Estimates for ideal, clean interfaces

Re(0001) on top of CaMoO4(112) by ML-estimated r2SCAN+rVV10 (remark: this method failed a lab check: a work of adhesion's change between two substrates) => work of separation 1.03 J m-2
I-42d AgInSe2(103) on Immm Li2PdO2(001) by ML-estimated r2SCAN+rVV10 => work of separation 0.45 J m-2
HfTe5(010) grown on TbN(100) by ML-estimated r2SCAN+rVV10 (remark: this method failed a lab check: work of separation) => work of separation 0.52 J m-2
LaGaO3(110) grown on Mg2PN3(100) by ML-estimated r2SCAN+rVV10 => work of separation 1.7 J m-2
Fm-3m Co2MnGe(111) on C2/c PrNbO4(22-1) by ML-estimated r2SCAN+rVV10 (remark: this method failed a lab check: work of separation) => work of separation 1.9 J m-2
TiAl3(001) grown on LiTl(100) by ML-estimated r2SCAN+rVV10 => work of separation 1.82 J m-2
Ta5N6(10-10) grown on NiGe(011) by ML-estimated r2SCAN+rVV10 => work of separation 2.71 J m-2
TiSi(110) grown on GaF3(01-12) by ML-estimated r2SCAN+rVV10 (remark: this method failed a lab check: work of separation) => work of separation 1.2 J m-2